Values estimated by a neural network for known or invented materials (not calculations).

Crystal	Symmetry	Case	Functional	Result
PdGeSnS2	C2/m	-	ML-r2SCAN+rVV10	CB1–CB2 separation 0.4 eV
UAu2 intermetallic	Fd-3m	-	ML-r²SCAN	DOS(EF) 0.6 per eV per atom
zinc tin fluoride (ZnSn2F6)	P21/c	-	ML-r2SCAN shifted to the HSE06 gap	constringence 32
cubic NiAl(110)/cubic KF(100) junction	-	-	ML-r2SCAN+rVV10	closest atomic contact across the interface 1.9 Å
K7Na3LiIn4F23	P3m1	at 300 K	ML-r²SCAN	lattice thermal diffusivity αL 0.36 mm²/s
DyMgAl intermetallic	I4/mmm	-	ML-r²SCAN	width of the largest phonon bandgap 16 1/cm
niobium copper phosphide (NbCuP2)	Pnma	-	ML-r²SCAN	crystallographic density Dx 6.2 g/cc
strontium ruthenium silicide (SrRu2Si2)	Fddd	-	ML-r²SCAN	Debye temperature from the mean lattice vibrational frequency 443 K
Ni2MgFeSn intermetallic	P4/mmm	-	ML-r²SCAN	stiffness coefficient c44 74 GPa
Ga3Zn4Ge4	P-43m	-	ML-r²SCAN	volume 20 Å³ per atom
potassium lanthanum oxide (KLaO2)	R-3m	-	ML-r²SCAN	stiffness coefficient c13 34 GPa
Li3Pr3Sn4Rh2 intermetallic	Cmcm	-	ML-r²SCAN	interband imaginary permittivity ε″ at 1.5 eV 18